Crystal & Space group & Functional & Effective mass of electrons [m₀] \\
\hline
Ga4MnZnS8 & C2 & ML-r2SCAN+rVV10 & 0.50 \\
Ti2Ca2O5Se2 & C2/m & ML-DFT-r2SCAN & 0.51 \\